Estimated by a model fitted to DFT

crystal; functional; remark; work of separation [J/m2]
ThTe (110) (Pm-3m)/CuInS2 (110) (I-42d); surrogate r²SCAN+rVV10; this method failed a lab check: work of separation; 1.76
DyH2 (111) (Fm-3m)/Nb2B3 (010) (Cmcm); surrogate r²SCAN+rVV10; -; 2.49
GeS (001) (Pnma)/SiO2 (10-10) (P3221); surrogate r²SCAN+rVV10; -; 1.61
ThGe (100) (Fm-3m)/Sb (01-15) (R-3m); surrogate r²SCAN+rVV10; -; 1.09
CuSe2 (010) (Pnnm)/Cu2ZnGeS4 (001) (I-42m); surrogate r²SCAN+rVV10; this method failed a lab check: work of separation; 0.47
Pm-3m LaB6(111) on P4/mmm Sr2Nb5O9(001); surrogate r²SCAN+rVV10; -; 1.02
NbP (001) (I41md)/TaS3 (10-2) (P21/m); surrogate r²SCAN+rVV10; -; 2.76
Pd (100) (Fm-3m)/PdSi (011) (Pnma); surrogate r²SCAN+rVV10; -; 3.93
ZrGeO4 (112) (I41/a)/TbVO4 (100) (I41/amd); surrogate r²SCAN+rVV10; -; 1.71
SrSn2As2 (0001) (R-3m)/Mo3Ga (111) (Pm-3n); surrogate r²SCAN+rVV10; -; 2.13
Gd3GaO6 (110) (Cmc21)/BaMg2P2 (10-11) (P-3m1); surrogate r²SCAN+rVV10; -; 1.03
YSb (100) (Fm-3m)/TiO (20-1) (C2/m); surrogate r²SCAN+rVV10; -; 1.24
Pm-3m SrMg(111) on Cmc21 BaMgF4(010); surrogate r²SCAN+rVV10; this method failed a lab check: work of separation; 0.5
TaN (11-20) (P-62m)/Pd (110) (Fm-3m); surrogate r²SCAN+rVV10; -; 2.43
Co (110) (Fm-3m)/Li2Te (110) (Fm-3m); surrogate r²SCAN+rVV10; this method failed a lab check: work of separation; 1.23
YMg (100) (Pm-3m)/Ga2O3 (10-11) (R-3c); surrogate r²SCAN+rVV10; this method failed a lab check: work of separation; 3.47
Yb (111) (Fm-3m)/RbBr (100) (Fm-3m); surrogate r²SCAN+rVV10; this method failed a lab check: work of separation; 0.28
P63/mmc Ti2AlN(0001) on R-3m Bi4Se3(0001); surrogate r²SCAN+rVV10; -; 2.89
AuSn4 (110) (Ccce)/K2SiF6 (111) (Fm-3m); surrogate r²SCAN+rVV10; this method failed a lab check: work of separation; 0.19
Ca2Al2O5 (010) (Ima2)/IrF3 (01-12) (R-3c); surrogate r²SCAN+rVV10; -; 2.56
MoO2 (100) (P21/c)/CsICl2 (01-12) (R-3m); surrogate r²SCAN+rVV10; this method failed a lab check: work of separation; 0.7
ZrSiS (001) (P4/nmm)/CuSbS2 (001) (Pnma); surrogate r²SCAN+rVV10; this method failed a lab check: work of separation; 0.35
R-3c Ti2O3(0001) on R-3m PdCoO2(0001); surrogate r²SCAN+rVV10; -; 5.31
Cu3NbS4 (110) (P-43m)/LaTaO4 (001) (P21/c); surrogate r²SCAN+rVV10; -; 0.96
BeTe (110) (F-43m)/TiNiSn (110) (F-43m); surrogate r²SCAN+rVV10; -; 2.1
InBi (102) (P4/nmm)/CuGaS2 (101) (I-42d); surrogate r²SCAN+rVV10; this method failed a lab check: work of separation; 0.48
Nb6C5 (110) (C2/m)/CuAl2 (110) (I4/mcm); surrogate r²SCAN+rVV10; -; 3.1
CuGaSe2 (110) (I-42d)/LaScO3 (001) (Pnma); surrogate r²SCAN+rVV10; -; 1.19
Re (0001) (P63/mmc)/Pt5Se4 (001) (P21/c); surrogate r²SCAN+rVV10; -; 2.29
WB2 (0001) (P63/mmc)/Ba4Ta2O9 (0001) (P63/m); surrogate r²SCAN+rVV10; this method failed a lab check: work of separation; 0.59
Pnma InSbS3(001) on P42/mnm SnO2(101); surrogate r²SCAN+rVV10; -; 0.67
F-43m TiCoSb(110) on R-3m CuCrO2(1-102); surrogate r²SCAN+rVV10; -; 1.51